| Crystal | Symmetry | Method | Result |
|---|---|---|---|
| LaYS2F2 | P63mc | ML-HSE06 | predicted bandgap energy 3.46 eV |
| K (110) bonded to LaScO$_3$ (001) | - | ML-r2SCAN+rVV10 with HSE06 band edges | n-SBH 1.51 eV |
| La$_6$Sn$_3$Sb$_9$As$_4$Ir$_5$(230) | Pmc2$_1$ | ML-r2SCAN+rVV10 | surface formation energy 1.16 J m⁻² |
| Ir$_2$ScB$_2$ | I4/mmm | ML-r2SCAN | formation energy from the elements -0.79 eV atom⁻¹ |
| gold chromium telluride (AuCr2Te4) | Fd-3m | ML-PBEsol | electrical resistivity at 300 K 69 uOhm cm |
| Fe$_3$Co$_5$Si$_3$Ag$_2$Pd$_5$ | F$\bar{4}$3m | ML-HSE06 | predicted bandgap energy 0.00 eV |
| GaPSe$_2$S$_2$ | P1 | ML-r2SCAN and r2SCAN+rVV10 | low-frequency dielectric constant 8.7 |
| copper containing dissolved fluorine at 400 kelvin | - | ML-r2SCAN | Gibbs free energy of grain boundary segregation -1.01 eV |